Rough figures, taken from calculations and perturbed at random.

For the hole barrier from HfS3 into BiClTe of a bilayer with BiClTe on top of HfS3 (remark: this method failed a lab check: barrier for holes), approximate r2SCAN+rVV10 with HSE06 band edges yields about -0.91 eV.
In the case of a bilayer with PtS2 on top of MoSi2N4 (remark: this method failed a lab check: barrier for holes), the hole barrier from MoSi2N4 into PtS2 from approximate r2SCAN+rVV10 with HSE06 band edges is about 1.21 eV.
The hole barrier from WSe2 into PdS2 obtained with approximate r2SCAN+rVV10 with HSE06 band edges for PdS2 on WSe2 (remark: this method failed a lab check: barrier for holes) is about 1.01 eV.
Using approximate r2SCAN+rVV10 with HSE06 band edges, we find that the hole barrier from HfSe2 into PtTe2 for a bilayer with PtTe2 on top of HfSe2 (remark: unreliable, as it has next to no gap; this method failed a lab check: barrier for holes) is -1.5 eV.
Approximate r2SCAN+rVV10 with HSE06 band edges predicts the hole barrier from WSSe into Sb2Te3 for a bilayer with Sb2Te3 on top of WSSe (remark: this method failed a lab check: barrier for holes) to be -0.4 eV.
For MgCl2 on HfSe2 (remark: this method failed a lab check: barrier for holes), the approximate r2SCAN+rVV10 with HSE06 band edges hole barrier from HfSe2 into MgCl2 is 3.15 eV.
According to approximate r2SCAN+rVV10 with HSE06 band edges, the hole barrier from MgBr2 into ScOBr for a bilayer with ScOBr on top of MgBr2 (remark: this method failed a lab check: barrier for holes) equals -0.18 eV.
